Predictions of a model fitted to DFT for real and hypothetical materials:

ML-r2SCAN gives orthorhombic YMnInSn4Te7 (Pbcm, #57) a mean linear CTE at 300 K of 18.5 ppm/K.

ML-r2SCAN predicts that L10 CoPd has a mean linear CTE at 300 K of 14.2 ppm/K.

ML-r²SCAN, quasi-harmonic to first order gives Sc2Th2N3 (P21/c) a r2SCAN-calculated average linear thermal expansivity at T = 300 K of 7.1 ppm/K.

ML-r²SCAN, quasi-harmonic to first order predicts that rhombohedral VGa2Pt (R-3m, #166) has a r2SCAN-calculated average linear thermal expansivity at T = 300 K of 12.0 ppm/K.

ML-r²SCAN, quasi-harmonic to first order predicts that rhombohedral Ho2CoGe2 (R3m, #160) has a r2SCAN-calculated average linear thermal expansivity at T = 300 K of 11.5 ppm/K.

ML-r²SCAN+rVV10, quasi-harmonic to first order gives orthorhombic CsC4 (Pmma, #51) a r2SCAN-calculated average linear thermal expansivity at T = 300 K of 18.2 ppm/K.

ML-r2SCAN predicts that trigonal CaAl2Si2 (P-3m1, #164) has a mean linear CTE at 300 K of 10.7 ppm/K.

ML-r²SCAN, quasi-harmonic to first order gives orthorhombic Rb2AuBrF8 (Immm, #71) a r2SCAN-calculated average linear thermal expansivity at T = 300 K of 31.4 ppm/K.

ML-r2SCAN gives La3CoAlSe7 (P63) a mean linear CTE at 300 K of 12.2 ppm/K.

ML-r²SCAN+rVV10 predicts that tetragonal BeAl2ZrAs4 (I-42m, #121) has a mean linear CTE at 300 K of 4.2 ppm/K.

ML-r2SCAN gives tetragonal barium tungstate (BaWO4) (I4_1/a, #88) a mean linear CTE at 300 K of 11.4 ppm/K.

ML-r²SCAN, quasi-harmonic to first order predicts that orthorhombic BiSc3Te2 (Immm, #71) has a r2SCAN-calculated average linear thermal expansivity at T = 300 K of 14.3 ppm/K.

ML-r²SCAN, quasi-harmonic to first order gives rhombohedral Ba6Pd23 (R3m, #160) a r2SCAN-calculated average linear thermal expansivity at T = 300 K of 13.7 ppm/K.

ML-r2SCAN predicts that rhombohedral CuNiO3 (R-3, #148) has a mean linear CTE at 300 K of 7.9 ppm/K.

ML-r²SCAN+U predicts that monoclinic CrVO3 (P2_1/c, #14) has a mean linear CTE at 300 K of 6.1 ppm/K.

ML-r²SCAN, quasi-harmonic to first order predicts that hexagonal MgPb (P6_3/mmc, #194) has a r2SCAN-calculated average linear thermal expansivity at T = 300 K of 21.5 ppm/K.